Surrogate-model predictions

surrogate r²SCAN+rVV10 gives the Mo2GaC(0001) [P6_3/mmc]/Sn(110) [I4_1/amd] interface a work of separation of 3.19 J m-2.
surrogate r²SCAN+rVV10 gives the Zr2InN(0001) [P6_3/mmc]/Ir(100) [Fm-3m] interface a work of separation of 6.72 J m-2.
surrogate r²SCAN+rVV10 gives the Na(110) [Im-3m]/Nb3B2(111) [P4/mbm] interface a work of separation of 1.57 J m-2.
surrogate r²SCAN+rVV10 gives the CdTe(100) [F-43m]/Ca4Al6O13(100) [I-43m] interface a work of separation of 0.68 J m-2.
surrogate r²SCAN+rVV10 predicts that the Sr2TiO4(001) [I4/mmm]/Bi2In4S9(100) [P2_1/m] interface has a work of separation of 0.52 J m-2.
surrogate r²SCAN+rVV10 gives the HoMg(100) [Pm-3m]/YScO3(100) [Pnma] interface (remark: this method failed a lab check: work of separation) a work of separation of 1.88 J m-2.
surrogate r²SCAN+rVV10 predicts that the Co2Si(001) [Pnma]/C(110) [Fd-3m] interface (remark: this method failed a lab check: work of separation) has a work of separation of 4.59 J m-2.
surrogate r²SCAN+rVV10 predicts that the TiSb2(101) [I4/mcm]/MnIr(112) [P4/mmm] interface has a work of separation of 2.92 J m-2.